Compound, Symmetry, Method, Predicted VBM–CBM gap [eV]
SrScRhS4, P21/c, ML-HSE06, 1.8
ReLa2O5, I4/m, ML-HSE06, 2.2
Au3Nb2TiGd3O16, Cc, ML-HSE06, 3.1
Sn2Ra3O7, I4/mmm, ML-DD-RSH-CAM with spin-orbit coupling, 4.3
Na2OHF, P2_1/m, ML-HSE06, 5.7
Na2CuPd2O6, C2/m, ML-HSE06, 2.7
Al2PbS4, Fd-3m, ML-HSE06, 2.4
RbCuPaS3, Cmcm, ML-HSE06, 2.3